Surrogate-model predictions

At the ML-HSE06 level, Sr on Si's site next to Zn on C's site in 4H-SiC (remark: shallow levels aren't counted) shows a transition level above valence band (-2/-3) of 2.84 eV.
According to ML-estimated r2SCAN, the C interstitial with charge 0 in Al2O3 (space group R-3c) (corundum) has a migration barrier of 2.7 eV.